Estimates from a network trained on simulations (not simulated directly)

[ML-r2SCAN] YAl4 in F-43m: formation enthalpy = -0.27 eV per atom
[ML-r2SCAN+rVV10 with HSE06 band edges] ScAl3O6 in Pbca, Co on Sc's site (remark: further charges may be stable): (-/0) thermodynamic transition level above the valence band edge = 2.76 eV
[ML-r2SCAN] amorphous nickel-titanium-tantalum-nitrogen (70 at.% Ni, 15 at.% Ti, 10 at.% Ta and 5 at.% N) (remark: a learned potential made the glass): E_form = -0.27 eV per atom
[ML-r2SCAN+rVV10] Mg2Al2S5 in P2/m: predicted band gap E_g = 2.68 eV
[ML-HSE06] Cd4PoTe3 in I-42m: predicted band gap E_g = 1.15 eV
[ML-r2SCAN and r2SCAN+rVV10] AuBrCl6 in P21: static dielectric constant ε_0 = 5.47
[ML-r2SCAN] CdV2O4 in P-1: G = 49 GPa
[ML-r2SCAN+rVV10] HgSe in Fm-3m, (210)-oriented surface: WF = 5.21 eV